A fitted model's guesses for possibly hypothetical materials (not calculations).

Formula, Symmetry, Theory, Remark, Result
two-layer TaPtTe5, -, ML-r2SCAN+rVV10, this method failed a lab check, work of adhesion 0.348 J m⁻²
Tb3AuIn3Ge2, No. 189, ML-r2SCAN meta-GGA, -, ΔEf -0.71 eV per atom
Sr2YRhSe6, P21/c, ML-r2SCAN meta-GGA, -, me* 0.84 m₀
LaCrGe3, P63/mmc, ML-r2SCAN meta-GGA, -, free-carrier plasma frequency 1.91 eV
non-crystalline FeBP (atomic ratio Fe:B:P = 43:47:10), -, ML-r2SCAN meta-GGA, a learned potential made the glass, volumetric mass density 6.09 g/cm3
GaAs0.9375P0.0625/Hg0.1875Cd0.5Mg0.3125S on In0.423Ga0.577As(110), -, ML-HSE06+SOC, this method failed a lab check, conduction band offset (Hg0.1875Cd0.5Mg0.3125S relative to GaAs0.9375P0.0625) -0.04 eV
AlSi6Ir8W, Pm, ML-r2SCAN meta-GGA, -, ΔEf -0.66 eV per atom
Ca2ZnWN4, Pmn21, ML-r2SCAN meta-GGA, -, static relative permittivity 11.4
hexagonal Nb3Te4(11-20)/orthorhombic palladium disulfide (001), -, ML-r2SCAN+rVV10 with HSE06 band edges, this method failed a lab check, n-type Schottky barrier 0.39 eV
TlSnAs3S6, No. 4, ML-G0W0 with spin-orbit coupling, -, predicted Eg 2.26 eV
amorphous Fe67B13Ta20, -, ML-r2SCAN meta-GGA, a learned potential made the glass; the modulus is about 15% above a fully relaxed glass's, elastic modulus (E) 163 GPa
Ti7Mo, No. 12, ML-r2SCAN meta-GGA, -, bulk modulus B0 121 GPa